Calculated results with some random noise added

At the approximate HSE06 level, a substitutional zinc impurity at the gallium site complexed with a substitutional indium impurity at the gallium site in gallium nitride GaN shows an E_bind (neutral pair from neutral constituents, energy released on pairing) of 0.12 eV. According to approximate HSE06, a substitutional tantalum impurity at the hafnium site complexed with a substitutional silicon impurity at the hafnium site in baddeleyite-type HfO2 has a trap level Et − Ev (+2/+1) of -0.13 eV. According to approximate HSE06, a substitutional nitrogen impurity at the oxygen site complexed with a substitutional nitrogen impurity at the oxygen site in sapphire (Al2O3) has a trap depth Ec − Et (+1/0) of 5.35 eV.